BiHTe (P63/mmc) / ML-r²SCAN / predicted band gap 0.98 eV
Rb2Cd17 (R-3m) / ML-r²SCAN / predicted band gap 0.00 eV